## ZnAu (Pm-3m), neutral Zn vacancy, Zn-rich
ML-r2SCAN meta-GGA results
Δμ_tot: 0.02 Bohr magnetons

## Pt3C (#62), neutral Pt monovacancy, under platinum-rich conditions
ML-r2SCAN meta-GGA results
Δμ_tot: -0.01 Bohr magnetons

## NaUVO6 (#14), neutral O monovacancy, under oxygen-rich conditions
ML-r2SCAN meta-GGA results
Δμ_tot: 1.92 Bohr magnetons

## As4O9 (#148), neutral O monovacancy, under oxygen-rich conditions
ML-r2SCAN+rVV10 results
Δμ_tot: 0.00 Bohr magnetons

## CuGa (#198), neutral Cu monovacancy, under copper-rich conditions
ML-r2SCAN meta-GGA results
Δμ_tot: 0.00 Bohr magnetons

## Mg2CrTaAs4 (#10), neutral Mg monovacancy, under magnesium-rich conditions
ML-r2SCAN meta-GGA results
Δμ_tot: -0.05 Bohr magnetons

## MgRh (#221), neutral Rh monovacancy, under rhodium-rich conditions
ML-r2SCAN meta-GGA results
Δμ_tot: 0.00 Bohr magnetons

## Bi2Mn2Te5 (R3m), neutral Mn vacancy, Mn-rich
ML-r2SCAN+rVV10 results
Δμ_tot: 4.20 Bohr magnetons

## Li2Ga3SbO8 (#166), neutral O monovacancy, under oxygen-rich conditions
ML-r2SCAN meta-GGA results
Δμ_tot: 0.00 Bohr magnetons

## MgAl4O7 (#31), neutral Mg monovacancy, under magnesium-rich conditions
ML-r2SCAN meta-GGA results
Δμ_tot: 1.79 Bohr magnetons

## LiFe6Ge6 (P6/mmm), neutral Li vacancy, Li-rich
ML-r2SCAN meta-GGA results
Δμ_tot: 0.04 Bohr magnetons

## ordered TiGe1.5Si0.5 (#20), neutral Si monovacancy, under silicon-rich conditions
ML-r2SCAN meta-GGA results
Δμ_tot: 0.00 Bohr magnetons

## NiMoO4 (#12), neutral Ni monovacancy, under nickel-rich conditions
ML-r2SCAN meta-GGA results
Δμ_tot: 0.12 Bohr magnetons

## Os2Ta3Si (Fd-3m), neutral Os vacancy, Os-rich
ML-r2SCAN meta-GGA results
Δμ_tot: 0.00 Bohr magnetons

## BaZn4Se5 (#160), neutral Zn monovacancy, under zinc-rich conditions
ML-r2SCAN+rVV10 results
Δμ_tot: 0.00 Bohr magnetons

## PrScSiO5 (#2), neutral Pr monovacancy, under praseodymium-rich conditions
ML-r2SCAN meta-GGA results
remark: 4f moments left out
Δμ_tot: 1.16 Bohr magnetons

## GdCuO2 (#166), neutral O monovacancy, under oxygen-rich conditions
ML-r2SCAN meta-GGA results
Δμ_tot: 0.00 Bohr magnetons

## Nb3Al2N (#213), neutral Al monovacancy, under aluminum-rich conditions
ML-r2SCAN meta-GGA results
Δμ_tot: 0.00 Bohr magnetons

## CaScO3 (Cmcm), neutral O vacancy, O-rich
ML-r2SCAN meta-GGA results
Δμ_tot: -0.39 Bohr magnetons

## YAu2Sn2 (I4/mmm), neutral Y vacancy, Y-rich
ML-r2SCAN meta-GGA results
Δμ_tot: 0.01 Bohr magnetons

## AuP3 (#204), neutral Au monovacancy, under gold-rich conditions
ML-r2SCAN meta-GGA results
Δμ_tot: -0.02 Bohr magnetons

## Mg6AuGa2 (Immm), neutral Au vacancy, Au-rich
ML-r2SCAN meta-GGA results
Δμ_tot: 0.00 Bohr magnetons

## MgAl2GeN4 (#82), neutral Mg monovacancy, under magnesium-rich conditions
ML-r2SCAN meta-GGA results
Δμ_tot: 2.39 Bohr magnetons

## MoO3 (#14), neutral Mo monovacancy, under molybdenum-rich conditions
ML-r2SCAN+rVV10 results
Δμ_tot: 0.02 Bohr magnetons

## CaTi4O10 (#2), neutral Ti monovacancy, under titanium-rich conditions
ML-r2SCAN+U results
Δμ_tot: 1.12 Bohr magnetons

## Cu2Zn6Al (Fmmm), neutral Cu vacancy, Cu-rich
ML-r2SCAN meta-GGA results
Δμ_tot: 0.00 Bohr magnetons

## Pd2Al3 (P-3m1), neutral Al vacancy, Al-rich
ML-r2SCAN meta-GGA results
Δμ_tot: 0.00 Bohr magnetons

## ScSiBO5 (#144), neutral O monovacancy, under oxygen-rich conditions
ML-r2SCAN meta-GGA results
Δμ_tot: -0.01 Bohr magnetons

## Nb4Ca2Ge5 (#72), neutral Nb monovacancy, under niobium-rich conditions
ML-r2SCAN meta-GGA results
Δμ_tot: 0.00 Bohr magnetons

## CaPd12Bi3 (#123), neutral Bi monovacancy, under bismuth-rich conditions
ML-r2SCAN meta-GGA results
Δμ_tot: -0.01 Bohr magnetons

## Tl10Ca3Cl16 (#87), neutral Cl monovacancy, under chlorine-rich conditions
ML-r2SCAN+rVV10 results
Δμ_tot: 1.02 Bohr magnetons

## Bi2HgS4 (C2/m), neutral Hg vacancy, Hg-rich
ML-r2SCAN+rVV10 results
Δμ_tot: 0.01 Bohr magnetons